Q: What does ML-r2SCAN meta-GGA give for Zr2NbV2Pd12 (I4/mmm)?
A: The spectral width of the hyperbolic regime is 0.000 eV.

Q: What does ML-r2SCAN+U give for MoI2O6 (P42/mnm, tetragonal)?
A: The elastic stiffness constant C11 is 85 GPa.